Estimates for ideal, clean interfaces

[estimated r2SCAN+rVV10] P-3m1 NiTe2(0001) on P-3m1 CaCd2P2(0001) (remark: this method failed a lab check: work of separation): work of separation = 0.57 J/m²
[estimated r2SCAN+rVV10] Ba2NF(0001) [R-3m] on a NaYS2(0001) [R-3m] substrate: work of separation = 0.52 J/m²
[estimated r2SCAN+rVV10] Fd-3m SrPd2(100) on Fm-3m HoN(100) (remark: this method failed a lab check: work of separation): work of separation = 1.48 J/m²
[estimated r2SCAN+rVV10] ZrRu(100) [Pm-3m] on a K2PtCl6(100) [Fm-3m] substrate (remark: this method failed a lab check: work of separation): work of separation = 2.41 J/m²
[estimated r2SCAN+rVV10] Pd(111) on Sr2TiO4(001) (K2NiF4 structure) (remark: this method failed a lab check: a work of adhesion's change between two substrates): work of separation = 1.12 J/m²
[estimated r2SCAN+rVV10] Ir(100) [Fm-3m] on a LaOCl(001) [P4/nmm] substrate (remark: this method failed a lab check: work of separation): work of separation = 0.68 J/m²
[estimated r2SCAN+rVV10] TaO2(101) [P42/mnm] on a Co2FeAl(110) [Fm-3m] substrate: work of separation = 2.51 J/m²
[estimated r2SCAN+rVV10] P63/mcm Ti5Si3(0001) on R-3m KErTe2(0001) (remark: this method failed a lab check: work of separation): work of separation = 0.86 J/m²
[estimated r2SCAN+rVV10] Mo2C(101) [Pbcn] on a Pt2Si(101) [I4/mmm] substrate: work of separation = 3.4 J/m²
[estimated r2SCAN+rVV10] Pt3Te4(0001) [R-3m] on a Nb2B3(010) [Cmcm] substrate: work of separation = 2.3 J/m²
[estimated r2SCAN+rVV10] CoGa(110) [Pm-3m] on a Nb5Si3(100) [I4/mcm] substrate: work of separation = 3.52 J/m²
[estimated r2SCAN+rVV10] Xe(100) [Fm-3m] on a Bi2GeO5(110) [Cmc21] substrate: work of separation = 0.17 J/m²
[estimated r2SCAN+rVV10] Pt2Si(101) [I4/mmm] on a KLuS2(0001) [R-3m] substrate (remark: this method failed a lab check: work of separation): work of separation = 0.56 J/m²
[estimated r2SCAN+rVV10] ZrTe(10-10) [P-6m2] on a Cu2CdSnTe4(101) [I-42m] substrate (remark: this method failed a lab check: work of separation): work of separation = 0.33 J/m²
[estimated r2SCAN+rVV10] La(001)–Sr-terminated SrZrO3(101) interface (remark: this method failed a lab check: a work of adhesion's change between two substrates): work of separation = 1.04 J/m²
[estimated r2SCAN+rVV10] ThN(100) [Fm-3m] on a BaBr2(100) [Pnma] substrate (remark: this method failed a lab check: work of separation): work of separation = 0.65 J/m²
[estimated r2SCAN+rVV10] P4/mmm TaRu(101) on P63/mmc Ho(0001): work of separation = 3.56 J/m²
[estimated r2SCAN+rVV10] MoO2(101) [P42/mnm] on a BeSiN2(100) [Pna21] substrate (remark: this method failed a lab check: work of separation): work of separation = 3.05 J/m²
[estimated r2SCAN+rVV10] Cr(111) [Im-3m] on a PdTe2(0001) [P-3m1] substrate: work of separation = 2.86 J/m²
[estimated r2SCAN+rVV10] Au(110) [Fm-3m] on a MgSiAs2(001) [I-42d] substrate (remark: this method failed a lab check: work of separation): work of separation = 1.97 J/m²
[estimated r2SCAN+rVV10] FePd(101) [P4/mmm] on a BaNiO3(10-10) [P63/mmc] substrate (remark: this method failed a lab check: work of separation): work of separation = 1.34 J/m²
[estimated r2SCAN+rVV10] FeNi(001) [P4/mmm] on an YSi2(11-20) [P6/mmm] substrate: work of separation = 2.91 J/m²
[estimated r2SCAN+rVV10] Nb3Sn(100) [Pm-3n] on a V2C(110) [Pbcn] substrate: work of separation = 4.33 J/m²
[estimated r2SCAN+rVV10] Pm-3m Ti3AlC(100) on F-43m ZnTe(110) (remark: this method failed a lab check: work of separation): work of separation = 1.51 J/m²